ML estimates for materials that may not exist (not first-principles results)

Compound	Symmetry	Theory	Maximum phonon gap [cm^-1]
HgMn2O4	I41/amd	ML-r2SCAN+U	9
Zn3CuF7	P-31m	ML-r2SCAN meta-GGA	2
Ba3MnFe2O8	P-3m1	ML-r2SCAN+U	89
AlAsO4	Pna21	ML-r2SCAN+U	245
Ag2AlBS4	I-4	ML-r2SCAN meta-GGA	98
RbBr	Pm-3m	ML-r2SCAN+rVV10	0
NiS	P42/m	ML-r2SCAN meta-GGA	24
NdCr3Ag6ClO13	Pmmn	ML-r2SCAN+U+rVV10	267
Ga4SnSb2Se	I-42m	ML-r2SCAN+rVV10	2
K2SrZnGe2P10	P1	ML-r2SCAN meta-GGA	33
Sr4Si2SnSe6	C2	ML-r2SCAN+rVV10	126
CaZnSiF8	P-1	ML-r2SCAN meta-GGA	73